ML-DFT (r2SCAN) gives Pd5NbSe [P4/mmm, no. 123] a bulk modulus of 142 GPa. ML-r2SCAN+rVV10 predicts that PdTe [P21/c] has a bulk modulus of 87 GPa. ML-DFT (r2SCAN) predicts that TaMnIr2 [I4/mmm, no. 139] has a bulk modulus of 252 GPa. ML-DFT (r2SCAN) predicts that UTeS [Pnma, no. 62] has a bulk modulus of 68 GPa.